Surrogate-model predictions

[surrogate r2SCAN+rVV10] CsCl-type HoRh(110)/hexagonal SrPd5(11-21) stack: W_sep = 3.05 J/m2